Surrogate-model predictions

{"formula": "ferroelectric orthorhombic HfO2", "case": "Fe_{Hf}-C_{i} associate", "xc": "ML-estimated HSE06", "remark": "shallow levels aren't counted", "transition level above valence band (+2/-1) [eV]": 3.66}